Output of a DFT surrogate for materials that may not exist (not simulated directly):

## monoclinic Sc₃YO₆ [P2₁/m], Zr incorporated on the Sc sublattice
an ML model of the study of a defect (r2SCAN, against HSE06's band edges, with one trapped carrier's self-interaction removed) results
remark: further charges may be stable
mid-gap defect formation energy in the most favourable chemical-potential limit: -1.87 eV